Surrogate-model predictions

- wurtzite GaN [P63mc], C on Ga's site next to interstitial Cu: estimated HSE06 binding energy (positive if they attract) (Fermi level at mid-gap) 0.85 eV
- monoclinic HfO2 [P21/c], Al on Hf's site next to As on O's site: ML-estimated HSE06 binding energy (positive if they attract) (Al_Hf(-1) + As_O(+1) → Al_Hf–As_O(0)) 1.75 eV
- zinc-blende GaP, beryllium on the gallium site adjacent to chromium in an interstitial position: ML-predicted HSE06 binding energy (positive if they attract) (Be_Ga(-1) + Cr_i(+1) → Be_Ga–Cr_i(0)) 0.75 eV
- α-quartz SiO2 [P3221, #154], cadmium on the silicon site adjacent to beryllium in an interstitial position: estimated HSE06 binding energy (positive if they attract) (Cd_Si(-2) + Be_i(+2) → Cd_Si–Be_i(0)) 3.93 eV
- 4H-SiC, beryllium on the silicon site adjacent to nitrogen in an interstitial position: ML-predicted HSE06 binding energy (positive if they attract) (Be_Si(-1) + N_i(+1) → Be_Si–N_i(0)) 2.85 eV
- wurtzite ZnO, selenium on the oxygen site adjacent to tellurium on the oxygen site: ML-predicted HSE06 binding energy (positive if they attract) (between neutral defects) 0.07 eV